Estimated by a model fitted to DFT

When Ga₂O₃(100) [C2/m] with an YPd₃(110) [Pm3̄m] overlayer is calculated with estimated r²SCAN+rVV10 (remark: this method failed a lab check: work of separation), the work of separation is 1.5 J/m².
When PbTiO₃(100) [Pm3̄m] with a LaPb₃(100) [Pm3̄m] overlayer is calculated with estimated r²SCAN+rVV10 (remark: this method failed a lab check: work of separation), the work of separation is 1.4 J/m².
When P-3m1 SrMg2Bi2(0001) on P21 Te2O5(100) is calculated with estimated r²SCAN+rVV10, the work of separation is 2.5 J/m².
When Pmmn Ag3Sn(021) on Pm-3m TiRe(100) is calculated with estimated r²SCAN+rVV10, the work of separation is 3.5 J/m².
When SrO(100) [Fm3̄m] with an AuSn(0001) [P6₃/mmc] overlayer is calculated with estimated r²SCAN+rVV10 (remark: this method failed a lab check: work of separation), the work of separation is 0.9 J/m².
When ScPO₄(110) [I4₁/amd] with a Ba₃P₂O₈(0001) [R3̄m] overlayer is calculated with estimated r²SCAN+rVV10, the work of separation is 0.6 J/m².
When Cmcm NaAlF4(010) on R-3c NdAlO3(01-12) is calculated with estimated r²SCAN+rVV10, the work of separation is 1.1 J/m².
We ran estimated r²SCAN+rVV10 on Pt₂Si₃(101̄0) [P6₃/mmc] with a TiGe₂(111) [Fddd] overlayer and found that its work of separation is 1.8 J/m².
When Fm-3m LaSe(100) on Pnma IrGe(101) is calculated with estimated r²SCAN+rVV10, the work of separation is 2.3 J/m².
We ran estimated r²SCAN+rVV10 on SnF₄(001) [I4/mmm] with a SrO(100) [Fm3̄m] overlayer and found that its work of separation is 0.4 J/m².
We ran estimated r²SCAN+rVV10 on CuAlSe₂(103) [I4̄2d] with a TiAl(001) [P4/mmm] overlayer (remark: this method failed a lab check: work of separation) and found that its work of separation is 2.8 J/m².
When Fm-3m PbF2(111) on P-3m1 SrZn2As2(0001) is calculated with estimated r²SCAN+rVV10, the work of separation is 0.9 J/m².